Calculated results with some random noise added

approximate HSE06 gives F on O's site next to a vacancy of O in hexagonal La2O3 an equilibrium binding energy at the host's own trapped hole's level of -0.46 eV.
approximate HSE06 predicts that the 1NN complex of one Ti atom in place of a host Al atom with a single Ge atom replacing Al in wurtzite AlN has a fixed-charge binding energy (q = +1) of -0.04 eV.
approximate HSE06 predicts that Sc on the Zr site beside a C_O substitution in monoclinic ZrO2 in P21/c has an equilibrium binding energy at the conduction band's bottom of -0.61 eV.
approximate HSE06 gives a complex of an As atom occupying a N site and P on the N site in wurtzite GaN a binding energy (positive if they attract) (As_N(0) + P_N(0) → As_N–P_N(0)) of -0.16 eV.
approximate HSE06 predicts that Mg on Hf's site next to Sr on Hf's site in HfZrO4 in Pc (an ordered alloy) (remark: the host may rearrange around Mg_Hf(0)) has a neutral-state association energy of 1.18 eV.
approximate HSE06 predicts that Ga at a site normally held by As immediately neighbouring a single C atom replacing As in zinc-blende GaAs has a defect-pair binding energy for C_As(-1) + Ga_As(-2) → C_As–Ga_As(-3) of -0.13 eV.
approximate HSE06 predicts that an O_N substitution next to a vacant N site in BN in F-43m (remark: O_N–v_N can rearrange into a lower defect; v_N can rearrange into a lower defect) has a defect-pair binding energy for O_N(+1) + v_N(+1) → O_N–v_N(+2) of -0.95 eV.
approximate HSE06 predicts that Mg replacing a Zn atom next to N substituting for O in crystalline InGaZnO4, with Ga and Zn ordered in rows has a binding energy (positive if they attract) (Mg_Zn(0) + N_O(-1) → Mg_Zn–N_O(-1)) of 0.17 eV.
approximate HSE06 predicts that phosphorus on the silicon site beside nitrogen at a carbon site in 4H-SiC has a binding energy (attraction positive) for N_C(+1) + P_Si(+1) + 2 e⁻ → N_C–P_Si(0) of 1.26 eV.
approximate HSE06 predicts that the Al_Si-P_Si pair in HfSiO4 in I41/amd (remark: Al_Si–P_Si(-4) has rearranged away from the named sites; some electrons of Al_Si–P_Si(-4) may be the host's own; some electrons of P_Si(-3) may be the host's own) has a binding energy (positive if they attract) (Al_Si(-1) + P_Si(-3) → Al_Si–P_Si(-4)) of -0.82 eV.
approximate HSE06 gives the Ga_Si-Cu_i complex in α-quartz SiO2 an energy gain upon Ga_Si(0) + Cu_i(+1) → Ga_Si–Cu_i(+1) of 2.96 eV.
approximate HSE06 gives a S_Si substitution beside substitutional germanium on the silicon sublattice in diamond cubic Si in Fd-3m a binding energy with pair and constituents neutral of -0.39 eV.